## monoclinic Nb2O5 (100)/orthorhombic AlGaN2 (100) [wurtzite (11-20)] heterojunction, coincidence cell 2
ML-r2SCAN+rVV10 with HSE06 band edges results
valence-band edge of Nb2O5 above that of AlGaN2: -0.94 eV

## R-3c Fe2O3(0001) on I41/amd HfSiO4(101)
ML-r2SCAN+rVV10 with HSE06 band edges results
valence-band edge of Fe2O3 above that of HfSiO4: 0.92 eV

## Pa-3 FeS2(100) on F-43m CuCl(110)
ML-r2SCAN+rVV10 with HSE06 band edges results
valence-band edge of FeS2 above that of CuCl: -0.56 eV

## cubic BAs (110)/orthorhombic ScAlN2 (010) [wurtzite (10-10)] heterojunction
ML-r2SCAN+rVV10 with HSE06 band edges results
valence-band edge of BAs above that of ScAlN2: 2.27 eV

## cubic BP (100)/cubic SiGe (110) heterojunction
ML-r2SCAN+rVV10 with HSE06 band edges results
valence-band edge of BP above that of SiGe: -0.56 eV

## rock-salt KF (100)/β-Mg2Si (110) heterojunction
ML-r2SCAN+rVV10 with HSE06 band edges results
valence-band edge of KF above that of Mg2Si: -6.63 eV

## rhombohedral KTbS2 (10-14)/orthorhombic Si2N2O (110) heterojunction
ML-r2SCAN+rVV10 with HSE06 band edges results
remark: 4f levels left out
valence-band edge of KTbS2 above that of Si2N2O: 0.80 eV

## rhombohedral CsGeI3 (11-20)/tetragonal SnO2 (110) heterojunction, coincidence cell 2
ML-r2SCAN+rVV10 with HSE06 band edges results
valence-band edge of CsGeI3 above that of SnO2: 3.31 eV

## spinel ZnRh2O4 (100)/cubic Ge (100) heterojunction, coincidence cell 2
ML-r2SCAN+rVV10 with HSE06 band edges results
valence-band edge of ZnRh2O4 above that of Ge: -1.38 eV

## tetragonal AgAlSe2 (110)/sulvanite-type Cu3VSe4 (110) heterojunction
ML-r2SCAN+rVV10 with HSE06 band edges results
valence-band edge of AgAlSe2 above that of Cu3VSe4: -0.77 eV

## orthorhombic RuAs2 (010)/orthorhombic ScAlN2 (010) [wurtzite (10-10)] heterojunction
ML-r2SCAN+rVV10 with HSE06 band edges results
valence-band edge of RuAs2 above that of ScAlN2: 1.35 eV

## trigonal AlPO4 (0001)/rhombohedral In6WO12 (0001) heterojunction
ML-r2SCAN+rVV10 with HSE06 band edges results
valence-band edge of AlPO4 above that of In6WO12: -0.35 eV

## cubic GaAs (100)/hexagonal PrBr3 (11-20) heterojunction
ML-r2SCAN+rVV10 with HSE06 band edges results
remark: 4f levels left out
valence-band edge of GaAs above that of PrBr3: 3.05 eV

## cubic Li2S (111)/orthorhombic CaBr2 (010) heterojunction, coincidence cell 2
ML-r2SCAN+rVV10 with HSE06 band edges results
valence-band edge of Li2S above that of CaBr2: 2.11 eV

## cubic Rb2Te (110)/orthorhombic CuSbS2 (001) heterojunction
ML-r2SCAN+rVV10 with HSE06 band edges results
valence-band edge of Rb2Te above that of CuSbS2: -0.01 eV

## orthorhombic GeSe (100)/cubic Ge (110) heterojunction, coincidence cell 2
ML-r2SCAN+rVV10 with HSE06 band edges results
valence-band edge of GeSe above that of Ge: -0.72 eV